Output of a DFT surrogate.

1. Co4Ag3Ge in P4/mmm: ML-r2SCAN meta-GGA Poisson's ratio 0.35
2. Nb6Mo5Al in #71: ML-r2SCAN meta-GGA Poisson's ratio 0.33
3. LiBaBO3 in #12: ML-r2SCAN meta-GGA Poisson's ratio 0.31
4. Cd2O(O2) in #166: ML-r2SCAN meta-GGA Poisson's ratio 0.40
5. Bi4InC2S in #187: ML-r2SCAN meta-GGA Poisson's ratio 0.33
6. La5AlGa3Si4Au2 in #2: ML-r2SCAN meta-GGA Poisson's ratio 0.26
7. Zr2HfN6 in #191: ML-r2SCAN meta-GGA Poisson's ratio 0.31
8. Ba5La5Zn5Ga5Ge2 in #187: ML-r2SCAN meta-GGA Poisson's ratio 0.27
9. MgAlAsS in #160: ML-r2SCAN meta-GGA Poisson's ratio 0.29
10. Pd2Ga in #139: ML-r2SCAN meta-GGA Poisson's ratio 0.37
11. TiB2Fe6 in #162: ML-r2SCAN meta-GGA Poisson's ratio 0.26
12. Ca8HfTiAs8 in #6: ML-r2SCAN+rVV10 Poisson's ratio 0.26